Estimates, from a fitted model

# ML-estimated a-axis length [angstroms]; ML-estimated atomic volume Ω [Å³/atom]; ML-estimated θ_D [K]; ML-estimated incompressibility [GPa]
Cs2NiSe2O6 (R-3m) = 5.86, 18.0, 244, 36
hexagonal AlPdZr (P-62m, No. 189) = 6.8, 17.5, 319, 140
Na2SrHg2O4 (P4/nbm) = 7.6, 16.9, 230, 50
Ba0.55La1.45NiO4.08 (I4/mmm) = 4.18, 13.6, 361, 120
Rb2LuAgCl6 (Fm-3m) = 10.7, 29, 172, 26
TiFe1.33Sb0.9Sn0.1 (F-43m) = 6.4, 15.7, 385, 140
NiCdCoF6 (Fd-3m) = 6.03, 12.4, 372, 90
hexagonal Al3CdSr2 (P63/mmc, No. 194) = 6.03, 26, 303, 44
Mn3Cu0.22Ag0.78N0.91 (Pm-3m) = 4.01, 12.9, 393, 120
cubic O4V2Zr (Fd-3m, No. 227) = 7.8, 10.9, 545, 180
Zr4N2C (P-62m) = 7.0, 14.1, 485, 190
trigonal H2N2Zr (P-3m1, No. 164) = 3.63, 10.2, 454, 63
TaFe8 (I4/mmm) = 7.4, 12.4, 409, 160
cubic BrK3O (Pm-3m, No. 221) = 5.10, 28, 245, 22
tetragonal Ba2Bi2F2OTi2 (I4/mmm, No. 139) = 4.29, 22, 203, 59
KZr2SbO6 (Pm-3m) = 5.29, 14.4, 441, 110
tetragonal Ni4O (P42/m, No. 84) = 4.82, 10.4, 385, 180
cubic Ba8Cu6.25GaGe38.75 (Pm-3n, No. 223) = 11.0, 23, 259, 63
tetragonal Fe0.96Co0.04Ge2 (I4/mcm, No. 140) = 5.98, 14.4, 419, 130
cubic Sr0.98Fe0.02O (Fm-3m, No. 225) = 6.06, 16.9, 420, 100
tetragonal AlF6Ta (I4/mmm, No. 139) = 6.17, 13.5, 364, 52
hexagonal BaGdO (P-62m, No. 189) = 4.91, 26, 224, 52
Mg9Y5Pd2 (P4/nmm) = 10.7, 24, 284, 52
tetragonal CeCuGe4Pt8 (I4/mcm, No. 140) = 8.9, 16.3, 216, 180